Estimated by a model fitted to DFT

GaInO₄Zn in P2/m, (W_Zn + Sr_In) complex, alloy in an ordered configuration by estimated HSE06 -> binding energy of the complex for neutral defects (positive if bound) 2.9 eV